These calculated values have been blurred a little, so none is exact.

Using approximate HSE06 + spin-orbit coupling, we find that the conduction band lineup (second layer measured from the first layer) for the HgCdS (Hg content 25%)–CdS heterointerface grown on InP(001) is 0.3 eV.
The unrelaxed interfacial separation energy per unit area for crystalline W3Lu/a-Al2O3 (remark: a learned potential made the glass), according to approximate r2SCAN, is 3.43 J m-2.
Evaluating the charge-state transition level (+2/0) referenced to the VBM for an arsenic vacancy neighboring a tellurium dopant on an arsenic site in zinc blende aluminum arsenide (remark: Te_As–v_As can rearrange into a lower defect) with approximate r2SCAN gives 0.16 eV.
Property: impurity segregation energy (interface minus bulk Si0.5Ge0.5); system: Te substituting for Ge or Si at the Si0.5Ge0.5/Si(110) heterointerface (0.6×10¹⁴ per cm²) (remark: the alloy is an ordered stand-in); approximate r2SCAN value: about 0.02 eV.
This section concerns a nitrogen vacancy neighboring a zirconium dopant on an aluminum site in wurtzite aluminum nitride, whose complex binding energy ((Zr_Al–V_N)^{+1} formed from Zr_Al^{+1} + V_N^{0}, positive if bound) in approximate PBE0 is 1.14 eV.
